# Neural-network predictions for known or invented materials (not first-principles results)

[ML-r²SCAN+rVV10] film of Bi4Se3(0001) [R-3m] on NiSb(10-10) [P63/mmc]: contact potential = -0.30 eV
[ML-r²SCAN, against HSE06's band edges] MgCdGe2P4 [I-4, no. 82], point defect Cs_Mg: defect's deepest level, from the nearer band edge = 0.71 eV